A machine-learned model estimated all of the following values to approximate the stated functional; they are not calculations or measurements. Some random noise has been added.

Property: pairing energy (isolated neutral defects minus neutral pair, positive if bound); system: germanium with Na occupying one Ge site sitting right next to the Ru_Ge substitutional defect; estimated HSE06 value: about 1.5 eV.
In estimated HSE06, the neutral binding energy (referenced to the two isolated neutral defects, positive if pairing is favoured) associated with substitutional Ta on the Ge site next to the Re-on-Si substitution in SiGe (F-43m) is 2.46 eV.
As for a pair of adjacent defects in silicon comprising an extra W atom between lattice sites and substitutional Sn on the Si site, the binding energy (drop in energy from two distant neutral defects to one neutral pair) with estimated HSE06 comes out at 0.3 eV.
The estimated r2SCAN value of the segregation energy (energy change on moving the dopant from inside the semiconductor to its most stable interface site) for Sn substituting for Si at an interface site in the MoNi4/Si(111) stack (remark: an idealized interface) is 0.2 eV.
If estimated r2SCAN+rVV10 is used for the Pb(001)-on-Si-ended A15-type Mo3Si(110) interface carrying a sheet density of 4.5e14 Si atoms per cm² (remark: this method has passed no lab check, and failed one on pairs that react), the resulting relaxed separation work is about 1.0 J/m².
The value we adopt for the estimated HSE06 defect-pair binding energy (all species neutral, positive for attraction) of the nearest-neighbour configuration of a single H interstitial and B on the Si sublattice in SiGe, ordered as zinc blende (the real alloy is random) is about 1.8 eV.
The value we adopt for the estimated r2SCAN interface segregation energy (referenced to the dopant inside the semiconductor, negative if the best interface site attracts it) of an interstitial Mo atom sitting between the V3Ge film and the Si(110) surface (remark: an idealized interface) is about -2.4 eV.
For the separation energy per unit area (after relaxation, impurity kept on the side that minimizes the energy) of the Bi(0001)/baddeleyite-type ZrO2(001) boundary decorated with N at 2.17 monolayer coverage (remark: not checked against measurements), estimated r2SCAN yields 0.02 J/m2.
Q: What is the estimated r2SCAN relaxed interfacial work of separation for Ru(0001) deposited over 9.1e14 N atoms per square centimetre on rutile-type TiO2(110) (remark: not checked against measurements)? A: 0.15 J/m².
At the estimated r2SCAN level, the segregation energy (best interface site versus semiconductor bulk, negative values favour pile-up) for interstitial vanadium at the interface of Nb3Ge (A15) on Si(001) (remark: an idealized interface) is about -2.08 eV.
